Neural-network predictions for real and hypothetical materials:

When Pt12Y (space group No. 155) is calculated with ML-r²SCAN, the resistivity at 300 K is 44.6 μΩ cm.
We ran ML-r²SCAN on GeAl4Te4S4 (space group No. 216) and found that its electron effective mass is 0.263 m_e.
We ran ML-r2SCAN+rVV10 on In(101) on SrMoO4(001) (scheelite structure) (remark: this method failed a lab check) and found that its work of separation is 0.37 J/m².
When V3Nb6O11 (space group No. 1) is calculated with ML-HSE, the estimated band gap is 0.97 eV.
We ran ML-r²SCAN on In2Zn16Zr9Sr11 (space group No. 190) and found that its plasma frequency is 1.62 eV.
We ran ML-HSE on the (010) surface of VO5P (space group No. 62) (from the bulk band edges) and found that its ionization potential is 9.15 eV.
We ran ML-r²SCAN on Sn3N4 (space group No. 176) and found that its mean lattice thermal conductivity with one isotope of each element at 300 K by the Boltzmann equation in r2SCAN is 38 W/(m K).
We ran ML-r²SCAN on Sc3S4Cl (space group No. 12) and found that its estimated band gap is 1.66 eV.
We ran ML-HSE on V3Nb21Ta14Te32P2 (space group No. 7) and found that its estimated band gap is 0.00 eV.
When RbUO6As (space group No. 15) is calculated with ML-r²SCAN, the electronic permittivity is 2.96.
When the junction between In0.1875Al0.125Ga0.6875P and Ga0.5625In0.4375As, coherently strained to (001)-oriented InP is calculated with ML-HSE06 + spin-orbit coupling (remark: this method failed a lab check), the hole barrier from the first layer into the second is -0.19 eV.
When the (10-11) surface of Ca2MgP2 (space group No. 164) is calculated with ML-r2SCAN+rVV10, the surface energy is 0.70 J/m2.
When the (210) surface of RbBaF6 (space group Pm-3) (from the bulk band edges) is calculated with ML-HSE, the ionization potential is 9.30 eV.
We ran ML-r²SCAN on LaMoO4Cl (space group No. 14) and found that its hole mass is 1.93 m_e.
When the Hf(0001)/Al-terminated Ti2AlN(0001) (211 MAX type) interface is calculated with ML-r2SCAN+rVV10 (remark: this method failed a lab check), the work of separation is 3.62 J/m².
When the junction between Ga0.5Al0.5As and Al0.75In0.25P, coherently strained to (001)-oriented GaAs is calculated with ML-HSE06 + spin-orbit coupling (remark: this method failed a lab check), the hole barrier from the first layer into the second is 0.56 eV.
We ran ML-r²SCAN on the (011) surface of La2Ho3Ge4Pd8 (space group P1) and found that its work function is 3.39 eV.
When Ga4In2Sb3P3 (space group No. 2) (at 300 kelvin) is calculated with ML-r2SCAN+rVV10, the isotopically pure lattice thermal conductivity is 12.2 W/(m K).
We ran ML-r²SCAN on the (001) surface of MoZnCu2La4O12 (space group No. 12) and found that its surface energy is 0.89 J/m2.
When Ag6NbLa (space group No. 123) is calculated with ML-r²SCAN, the formation energy is 0.03 eV/atom.
When Li on Ni's site in Mg6NiO8 (space group Fm-3m) is calculated with an ML model of the study of a defect (r2SCAN, against HSE06's band edges, with one trapped carrier's self-interaction removed) (remark: further charges may be stable), the defect's formation energy in mid-gap, under the growth that favours it is 4.34 eV.
We ran ML-r2SCAN, quasi-harmonic to first order on Ca2Si (space group No. 62) and found that its mean linear thermal expansion at 300 K by r2SCAN is 14.5 10⁻⁶/K.
When P-4m2 Si3Ge(110) [diamond structure (100)] covered by Pna21 ZnGeN2(010) is calculated with ML-r2SCAN+rVV10 with HSE06 band edges, the valence offset (film less substrate) is -1.78 eV.
When the Nb(110)/TaSi2(10−11) (C40 type) interface is calculated with ML-r2SCAN+rVV10 (remark: this method failed a lab check), the work of separation is 4.13 J/m².